| Formula | Space group | Theory | Result |
|---|---|---|---|
| K9Tl2InBr12 | P43212 | ML-hybrid DFT (HSE06) | predicted band-gap energy 3.63 eV |
| Ca₁₆CuSi₇O₃₂ | P4₂ | ML-DFT (r2SCAN) | bulk modulus K 107 GPa |